These calculated values have been blurred a little, so none is exact

Within approximate HSE06, Pd on interstitial sites with charge +2 in HfO2 (monoclinic) is found to have an activation energy for migration (within the (1 0 0) plane) of 4.31 eV.
Within approximate HSE06, Si on Ga's site next to interstitial H in wurtzite GaN is found to have a Fermi-level-dependent binding energy at the valence band's top of -0.55 eV.
Zr at a site normally held by Si as a nearest neighbour of a single Si vacancy in alpha-quartz SiO2 [P3221] was studied in approximate HSE06 (remark: Zr_Si–v_Si(-4) can rearrange into a lower defect; Zr_Si–v_Si(-4) has rearranged away from the named sites; Zr_Si–v_Si(-4) may not be converged; Zr_Si–v_Si can rearrange into a lower defect; v_Si(-4) may not be converged), where its binding energy for Zr_Si(0) + v_Si(-4) → Zr_Si–v_Si(-4) equals 1.24 eV.
Within approximate HSE06, Mg vacancy in MgO [Fm-3m] is found to have a +1/0 ionization level above the VBM of 0.37 eV.
Within approximate HSE06, interstitial H next to interstitial N in 4H-SiC (remark: N_i can rearrange into a lower defect) is found to have a E_B (neutral) of 3.67 eV.
The nearest-neighbour configuration of Bi at a site normally held by Ge and a vacancy on the Ge sublattice in Ge-I was studied in approximate HSE06, where its complex binding energy for total charge -2 equals 1.62 eV.
Within approximate HSE06, Bi at a site normally held by Si and the C_Si substitutional defect side by side in silicon is found to have an energy of the +1/0 transition below the conduction band bottom of 0.48 eV.
The O_i defect next to the O_i defect in corundum (Al2O3) was studied in approximate HSE06 (remark: O_i–O_i(-4) may not be converged), where its thermodynamic -2/-4 level above the valence band equals 5.13 eV.
Within approximate HSE06, Si on the Zn site paired with a Zn vacancy in charge state 0 in ZnSe [F-43m] (zinc-blende) is found to have a hopping barrier for long-range diffusion (in all three dimensions) of 2.18 eV.
The Ga_Al-V_Al complex in wurtzite AlN was studied in approximate HSE06 (remark: Ga_Al–v_Al can rearrange into a lower defect; v_Al can rearrange into a lower defect), where its binding energy (positive if they attract) (Fermi level at mid-gap) equals -0.1 eV.
Within approximate HSE06, Ga substituting for Hf and the F-on-O substitution side by side in HfZrO4 [Pc] (an ordered alloy) is found to have a transition level above valence band (+1/0) of 0.78 eV.
Within approximate HSE06, a complex of Ga on the Zn site and Li replacing a Zn atom in crystalline InGaZnO4, with Ga and Zn ordered in rows is found to have a binding energy of the +1 complex of 0.26 eV.
Within approximate r2SCAN, vacancy-mediated Au_Ni (V_Ni partner) in NiSi2 (fluorite-type) (remark: In r2SCAN the search met a form with two or more host atoms on other elements' sites, 3.1 eV under the path's top) is found to have a migration barrier (in all three dimensions) of 3.77 eV.
In_int [+3] in ZnO [P63mc] (wurtzite) was studied in approximate r2SCAN (remark: r2SCAN's barrier changed by +0.34 eV from the smaller supercell to the larger, so it may not be converged in the cell's size), where its long-range migration barrier (within the (0 0 1) plane) equals 1.45 eV.
The N_O-Nb_Zr complex in monoclinic ZrO2 [P21/c] was studied in approximate HSE06 (remark: N_O–Nb_Zr(+5) may not be converged), where its transition level above valence band (+5/+3) equals 0.88 eV.
Vacancy-mediated Te diffusion in GaAs [F-43m] (zinc-blende, on As's site, paired with a vacancy of As, charge -2) was studied in approximate r2SCAN, where its migration barrier (in all three dimensions) equals 3.69 eV.